Q: What does ML-DFT-r2SCAN give for Co1 Fe1 Mn4 [C2/m]?
A: The shear modulus μ is 73 GPa.

Q: What does ML-DFT-r2SCAN give for Ag10 Al30 Mg3 V1 Y2 [Imm2]?
A: The shear modulus μ is 48.3 GPa.

Task: estimate the ML-r2SCAN+rVV10 result for La1 O3 Rh1 [P4̄].
Answer: shear modulus μ 57 GPa

Q: What does ML-r2SCAN+rVV10 give for Ca3 Cu2 Ge2 P4 [P3̄m1]?
A: The shear modulus μ is 43.4 GPa.

Task: estimate the ML-DFT-r2SCAN result for As1 Ga2 Hf2 Ni3 [P3m1].
Answer: shear modulus μ 83 GPa

Task: estimate the ML-DFT-r2SCAN result for BiW2O4Cl2F [P1].
Answer: shear modulus μ 29.4 GPa

Task: estimate the ML-DFT-r2SCAN result for Mg4 O1 Se3 [P4̄3m].
Answer: shear modulus μ 21.2 GPa

Q: What does ML-DFT-r2SCAN give for Nb2 O8 Rb3 Sc1 [P3̄m1]?
A: The shear modulus μ is 28.1 GPa.

Task: estimate the ML-r2SCAN+rVV10 result for Cu3 Ni1 Te4 [I4̄2m].
Answer: shear modulus μ 11.5 GPa

Q: What does ML-DFT-r2SCAN give for Ba12 O28 Ru3 V1 [P1]?
A: The shear modulus μ is 27.9 GPa.

Task: estimate the ML-DFT-r2SCAN result for Ag3 Na1 O6 Ti2 [P6₃22].
Answer: shear modulus μ 38.3 GPa

Task: estimate the ML-DFT-r2SCAN result for Pd6 V1 Y1 [P3̄m1].
Answer: shear modulus μ 61 GPa

Task: estimate the ML-r2SCAN+U result for As4 Fe4 Mg1 O16 [Pmn2₁].
Answer: shear modulus μ 42.5 GPa

Q: What does ML-r2SCAN+rVV10 give for Ba1 Be3 S4 [P3₁21]?
A: The shear modulus μ is 47.1 GPa.

Task: estimate the ML-DFT-r2SCAN result for K4 S7 Sc14 Te14 [R3].
Answer: shear modulus μ 22.0 GPa

Q: What does ML-r2SCAN+rVV10 give for Cu3 K2 Se3 [P4/nmm]?
A: The shear modulus μ is 17.3 GPa.

Task: estimate the ML-DFT-r2SCAN result for Ca1 Mg4 Pd5 [P4/mmm].
Answer: shear modulus μ 32.4 GPa

Q: What does ML-DFT-PBEsol give for MnAu3 [P63/mmc]?
A: The shear modulus μ is 29.9 GPa.

Q: What does ML-r2SCAN+rVV10 give for SrB2S4 [Cccm]?
A: The shear modulus μ is 32.1 GPa.

Task: estimate the ML-DFT-r2SCAN result for Al2 N4 Na1 V1 [I4̄2m].
Answer: shear modulus μ 78 GPa

Task: estimate the ML-DFT-r2SCAN result for ordered Sr₀.₅Ca₀.₅Li₃Y₁₂As₁₂N₄ [Pm].
Answer: shear modulus μ 47.3 GPa

Task: estimate the ML-r2SCAN+U result for NiSi2O5 [Pnnn].
Answer: shear modulus μ 39.0 GPa

Task: estimate the ML-DFT-r2SCAN result for Al5 Hf1 Pd6 [Immm].
Answer: shear modulus μ 47.8 GPa

Q: What does ML-DFT-r2SCAN give for Ag4 Ca2 In1 Sn3 [P4̄m2]?
A: The shear modulus μ is 15.4 GPa.

Task: estimate the ML-r2SCAN+rVV10 result for La12Sn5Se28 [P1].
Answer: shear modulus μ 25.2 GPa

Task: estimate the ML-DFT-r2SCAN result for B2 Co7 N6 Ti3 U6 [R3m].
Answer: shear modulus μ 98 GPa

Q: What does ML-DFT-r2SCAN give for AlGeBiAu [R3]?
A: The shear modulus μ is 19.3 GPa.

Task: estimate the ML-DFT-r2SCAN result for Sr2Au2Zn [Immm].
Answer: shear modulus μ 19.7 GPa

Q: What does ML-DFT-r2SCAN give for As1 Hf1 Rb1 Se1 [Pmmn]?
A: The shear modulus μ is 25.3 GPa.

Task: estimate the ML-r2SCAN+rVV10 result for Pd(CO₃)₂·2H₂O [P2₁/c].
Answer: shear modulus μ 15.9 GPa

Task: estimate the ML-DFT-r2SCAN result for Nb1 Pt4 Zr1 [C2/m].
Answer: shear modulus μ 85 GPa

Q: What does ML-DFT-r2SCAN give for Ga1 Pd3 Pt6 Si2 [Pm]?
A: The shear modulus μ is 55 GPa.